# A fitted model's guesses for real and hypothetical materials (not first-principles results)

Q: What does ML-r2SCAN give for Au3 F11 Fe3 Mo3 S12 (space group C2/m) (remark: without LO-TO splitting)?
A: The highest-frequency Γ mode without LO–TO splitting is 602 cm-1.

Q: What does ML-r2SCAN give for As2 K1 Ta1 (space group R-3m) (remark: without LO-TO splitting)?
A: The highest-frequency Γ mode without LO–TO splitting is 239 cm-1.

Task: estimate the ML-r2SCAN result for cesium sodium hexacyanoferrate(III) (Cs2NaFe(CN)6) (space group P2_1/c) (remark: without LO-TO splitting).
Answer: highest-frequency Γ mode without LO–TO splitting 2205 cm-1

Q: What does ML-r2SCAN give for Au2 Cd1 S4 Sn1 (space group P-42c) (remark: without LO-TO splitting)?
A: The highest-frequency Γ mode without LO–TO splitting is 361 cm-1.

Task: estimate the ML-r2SCAN+U result for Cr4O5F2 (space group C2/c) (remark: without LO-TO splitting).
Answer: highest-frequency Γ mode without LO–TO splitting 726 cm-1

Task: estimate the ML-r2SCAN result for O16 Pt1 Sn7 (space group P1) (remark: without LO-TO splitting).
Answer: highest-frequency Γ mode without LO–TO splitting 758 cm-1

Q: What does ML-r2SCAN give for O5 Si1 Sr1 Zr1 (space group C2/c) (remark: without LO-TO splitting)?
A: The highest-frequency Γ mode without LO–TO splitting is 969 cm-1.

Q: What does ML-r2SCAN give for Cl1 O3 Sm1 Te1 (space group Pnma) (remark: without LO-TO splitting)?
A: The highest-frequency Γ mode without LO–TO splitting is 830 cm-1.

Task: estimate the ML-r2SCAN+rVV10 result for K3VS4 (space group Pnma) (remark: without LO-TO splitting).
Answer: highest-frequency Γ mode without LO–TO splitting 504 cm-1

Q: What does ML-HSEsol give for LiAl3Te4 (space group P63mc) (remark: without LO-TO splitting)?
A: The highest-frequency Γ mode without LO–TO splitting is 450 cm-1.

Q: What does ML-r2SCAN give for Au3 B8 Mg1 Ni20 (space group I4/mcm) (remark: without LO-TO splitting)?
A: The highest-frequency Γ mode without LO–TO splitting is 592 cm-1.

Task: estimate the ML-r2SCAN+rVV10 result for In4GeSe4 (space group Pa-3) (remark: without LO-TO splitting).
Answer: highest-frequency Γ mode without LO–TO splitting 245 cm-1